Values estimated by a neural network for known or invented materials (not calculations).

When the (21-32) surface of Nb5Zn6CoMo5C (P63/mcm) is calculated with ML-r²SCAN+rVV10, the work function is 4.31 eV.
When GeCdSi2As4 (No. 82) is calculated with ML-DFT-r2SCAN, the static dielectric constant is 15.6.
When a monoclinic ZnSiO3(110)/cubic ZnS(110) stack is calculated with ML-r²SCAN+rVV10 with HSE06 band edges, the valence offset (film less substrate) is -1.95 eV.
We ran ML-DFT-r2SCAN on Cd2Pd3O8 (No. 166) (remark: without LO-TO splitting) and found that its highest zone-center phonon frequency is 632 cm-1.
When bilayer Ta2PdAs6 is calculated with ML-r²SCAN+rVV10 (remark: this method failed a lab check), the work of separation is 0.419 J/m².
We ran ML-DFT-PBEsol on the (10-10) surface of Ba6SrLa2HoF8 (P63/mmc) and found that its surface energy is 0.41 J/m2.
We ran ML-DFT-r2SCAN on YLuSi3Te3O2 (P-1) and found that its bulk modulus is 34.1 GPa.
We ran ML-r²SCAN+rVV10 on amorphous SiAsSe (atomic ratio Si:As:Se = 21:41:38) (remark: a learned potential made the glass) and found that its density is 3.85 g/cm³.
We ran ML-HSE06 with spin-orbit coupling where it matters, over all directions on NaTlF4 (No. 88) and found that its mean electron effective mass is 0.58 m_e.
When orthorhombic Si2N2O(100) on triclinic In4Sn3O12(001) is calculated with ML-r²SCAN+rVV10 (remark: this method failed a lab check), the work of separation is 2.92 J/m².
We ran ML-DFT-r2SCAN on Mg5PtAu2 (Pbam) and found that its formation energy is -0.60 eV/atom.
When amorphous Hf–Lu–Si–O–N (28.9 at.% Hf, 7.1 at.% Lu, 3.6 at.% Si, 30.2 at.% O and 30.2 at.% N) is calculated with ML-DFT-r2SCAN (remark: a learned potential made the glass), the static dielectric constant is 21.9.
When Hg7Ir2 (No. 162) is calculated with ML-r²SCAN+rVV10, the estimated band gap is 0.00 eV.
We ran ML-DFT-HSE06 on CsKZrCl3F3 (P-3) and found that its estimated band gap is 6.23 eV.
We ran ML-DFT-HSE06 on O vacancy in AcY3PaTlO9 (R3m) (remark: further charges may be stable) and found that its transition level above valence band (+1/0) is 3.28 eV.
When interstitial oxygen in GeAs2O7 (No. 120) is calculated with ML-r²SCAN with HSE06 band edges (remark: further charges may be stable), the transition level above valence band (+1/0) is 1.94 eV.
We ran ML-DFT-r2SCAN on the (001) surface of ThZr3N4 (Cmmm) and found that its work function is 2.25 eV.
We ran ML-DFT-r2SCAN on BaIr5B3 (No. 15) and found that its formation energy is -0.38 eV/atom.
When BaSnO2 (10-1) (No. 14) (from the bulk band edges) is calculated with ML-DFT-HSE06, the ionization energy is 3.84 eV.
When AlHf17N24 (Pm) is calculated with ML-DFT-r2SCAN, the estimated band gap is 0.00 eV.
When Mg5Co6P5 (No. 65) is calculated with ML-DFT-r2SCAN, the estimated band gap is 0.00 eV.
When Th6Ga3H5C6N14 (No. 15) is calculated with ML-DFT-r2SCAN (remark: without LO-TO splitting), the highest zone-center phonon frequency is 2908 cm-1.
We ran ML-HSE06 with spin–orbit coupling on the InP0.625As0.375/InP0.5625As0.4375 heterojunction grown on InP(001) (remark: this method failed a lab check) and found that its electron barrier from the first layer into the second is -0.03 eV.
We ran ML-DFT-r2SCAN on NiSeO4 (010) (No. 31) (from the bulk band edges) and found that its ionization energy is 8.68 eV.
We ran ML-r²SCAN+rVV10 on tetragonal CdSnP2(101) on hexagonal Sm(0001) (remark: this method failed a lab check) and found that its work of separation is 2.63 J/m².
When Cu2SiSe2S (No. 36) is calculated with ML-r²SCAN, quasi-harmonic to first order, the mean linear thermal expansion at 300 K by r2SCAN is 10.9 10⁻⁶/K.
When Mn2Ga2O3 (Pm) is calculated with ML-DFT-r2SCAN, the formation energy is -1.56 eV/atom.
When Mn2CuO2Cl (No. 166) is calculated with ML-DFT-r2SCAN, the static dielectric constant is 10.0.
We ran ML-DD-r²SCANH with spin-orbit coupling on KLa(CO3)2 (No. 15) and found that its estimated band gap is 8.77 eV.
When Na3PO4 (No. 218) is calculated with ML-DFT-HSE06, the estimated band gap is 5.71 eV.
When a dilute Mg dopant in W (No. 229) is calculated with ML-DFT-r2SCAN, the heat of solution from its element is 1.34 eV.
When a distorted antiperovskite Ca3AsN(100)/cubic NaF(100) stack is calculated with ML-r²SCAN+rVV10 with HSE06 band edges, the valence offset (film less substrate) is 6.55 eV.